# Predictions of a model fitted to DFT for real and hypothetical materials (not calculations)

Task: estimate the ML-r2SCAN meta-GGA result for monoclinic Li₂UTeO₇ in P2₁/c.
Answer: ε_∞ (r2SCAN) 3.90

Q: What does ML-HSE06, on the structure from r²SCAN give for orthorhombic BiSbSeS₂ in Pnma?
A: The electronic contribution to the relative permittivity at the HSE06 level is 11.8.

Task: estimate the ML-r²SCAN and r²SCAN+rVV10 result for orthorhombic CsTiSn₂Se₂S₄ in Fdd2.
Answer: ion-clamped dielectric constant 5.53

Q: What does ML-r2SCAN meta-GGA give for triclinic BiCuMo₂O₈ in P1?
A: The ion-clamped dielectric constant is 7.48.

Task: estimate the ML-r2SCAN meta-GGA result for trigonal U₃W₃Se₈S₄Cl₆ in P3m1.
Answer: ε_∞ (r2SCAN) 6.76

Q: What does ML-r2SCAN meta-GGA give for KPaO3 in Cc?
A: The ε_∞ (r2SCAN) is 3.90.

Task: estimate the ML-r2SCAN meta-GGA result for orthorhombic KInSb₄ in Fdd2.
Answer: ion-clamped dielectric constant 13.0

Q: What does ML-r2SCAN meta-GGA give for monoclinic CaMgNiCl₆ in C2/m?
A: The ion-clamped dielectric constant is 3.04.

Q: What does ML-r2SCAN meta-GGA give for LaLiPO in R-3m?
A: The ion-clamped dielectric constant is 6.32.

Task: estimate the ML-HSE06 hybrid DFT result for tetragonal Sr₂O(O₃) in P4₂.
Answer: ion-clamped dielectric constant 2.88

Q: What does ML-r2SCAN meta-GGA give for orthorhombic GaGeAsSe in Aem2?
A: The ε_∞ (r2SCAN) is 9.1.

Q: What does ML-HSE06 hybrid DFT give for triclinic La₃Nb₂Mo₃O₁₇ in P1?
A: The ion-clamped dielectric constant is 4.62.

Q: What does ML-r²SCAN+U and HSE06 give for monoclinic MnV(P₂O₇)₂ in P2₁/c?
A: The ion-clamped dielectric constant is 3.46.

Task: estimate the ML-B3LYP result for trigonal ZnAl₂Se₄ in P3m1.
Answer: ion-clamped dielectric constant 6.18

Q: What does ML-r2SCAN meta-GGA give for monoclinic Sr₄Ca₄Cd₂P₅I₅ in C2/m?
A: The ε_∞ (r2SCAN) is 5.48.

Task: estimate the ML-HSE06 hybrid DFT result for orthorhombic Sr₅As₄ in Cmce.
Answer: ion-clamped dielectric constant 7.75

Q: What does ML-HSE06 hybrid DFT give for orthorhombic BiGaO₃ in Pnma?
A: The ion-clamped dielectric constant is 5.76.

Task: estimate the ML-r2SCAN meta-GGA result for trigonal PbHgSe₂ in P3m1.
Answer: ε_∞ (r2SCAN) 11.9

Task: estimate the ML-r²SCAN and r²SCAN+rVV10 result for tetragonal Sr₂NaI₅ in I4/mcm.
Answer: ion-clamped dielectric constant 3.88

Q: What does ML-r2SCAN meta-GGA give for orthorhombic MgSr₂Be₄Ge₄B₄O₂₁ in Pmn2₁?
A: The ion-clamped dielectric constant is 3.01.

Q: What does ML-r2SCAN meta-GGA give for CaZnTaN3 in Cc?
A: The ε_∞ (r2SCAN) is 5.58.

Q: What does ML-r²SCAN and r²SCAN+rVV10 give for orthorhombic Be₄HgTe₃Se₂ in Cmc2₁?
A: The ion-clamped dielectric constant is 7.24.

Q: What does ML-HSE06 hybrid DFT give for orthorhombic CaZn₃O₄ in Cmmm?
A: The ion-clamped dielectric constant is 4.12.

Q: What does ML-HSE06 hybrid DFT give for BaCuAs2O7 in Pmmm?
A: The ion-clamped dielectric constant is 3.04.

Task: estimate the ML-B3LYP result for trigonal Ti₂GeO₆ in P3̄1m.
Answer: ion-clamped dielectric constant 5.62

Task: estimate the ML-r2SCAN meta-GGA result for Ag2ZnGeS4 in I-4.
Answer: ε_∞ (r2SCAN) 6.45

Q: What does ML-r2SCAN meta-GGA give for rhombohedral CaGe₃S₄ in R3̄m?
A: The ion-clamped dielectric constant is 13.5.

Q: What does ML-HSE06 hybrid DFT give for KNiH3 in Pm-3m?
A: The ion-clamped dielectric constant is 5.43.

Q: What does ML-HSE06 hybrid DFT give for rhombohedral CsRbSnS₃ in R32?
A: The ion-clamped dielectric constant is 3.49.

Q: What does ML-HSE06 hybrid DFT give for Bi12CoO20 in I23?
A: The ion-clamped dielectric constant is 5.71.

Task: estimate the ML-r2SCAN meta-GGA result for monoclinic Rb₃NaOs₂O₈ in Pc.
Answer: ε_∞ (r2SCAN) 3.07

Q: What does ML-HSE06, on the structure from PBE0 give for orthorhombic RbNbB₂O₆ in Pmn2₁?
A: The electronic contribution to the relative permittivity at the HSE06 level is 2.96.